These calculated values have been blurred a little, so none is exact

crystal  space group  case  method  remark  association energy ((Ba<sub>Hf</sub>-Sc<sub>Hf</sub>)<sup>-</sup> from Ba<sub>Hf</sub><sup>0</sup> + Sc<sub>Hf</sub><sup>-</sup>, positive = bound) [eV]
monoclinic HfO2  P21/c  Ba on Hf's site next to Sc on Hf's site  approximate DFT-HSE06  the host may rearrange around Ba_Hf–Sc_Hf(-1); the host may rearrange around Ba_Hf(0)  0.74